ML estimates for real and hypothetical materials (not simulated directly):

ML-r2SCAN meta-GGA run on Mn2MgZn4In3 [P-4m2] finished: reflectance at 633 nm = 63.9 %
ML-r2SCAN meta-GGA run on Mn2Co5Ge [#55] finished: energy of the lowest non-ferromagnetic order relative to the ferromagnetic state = 76 meV per magnetic atom